Machine-learning estimates, not calculations

Q: What does ML-r²SCAN+rVV10 give for the Pm-3m NbRh3 (100)/Cmcm LaRh (010) interface?
A: The work of separation (WoS) is 2.88 J/m².

Q: What does ML-r²SCAN+rVV10 give for R-3c TeO3(10-11) on Pmc21 AlGaN2(010) [wurtzite (10-10)]?
A: The work of separation (WoS) is 1.91 J/m².